These calculated values have been blurred a little, so none is exact

{"compound": "monoclinic HfO2", "system": "pair made of substitutional barium on the hafnium site and the hydrogen interstitial", "method": "approximate HSE", "pair binding energy (positive means attraction) for (Ba_Hf-H_i)′′′ formed from Ba_Hf′′ + H_i′ [eV]": 0.27}
{"compound": "beta-Ga2O3", "system": "pair made of substitutional zinc on the gallium site and a gallium vacancy defect", "method": "approximate HSE", "remark": "Zn_Ga–v_Ga(+2) can rearrange into a lower defect; the host may rearrange around Zn_Ga–v_Ga(+2); Zn_Ga–v_Ga(+1) can rearrange into a lower defect; the host may rearrange around Zn_Ga–v_Ga(+1); Zn_Ga–v_Ga can rearrange into a lower defect", "(2+/1+) CTL above the VBM [eV]": 0.75}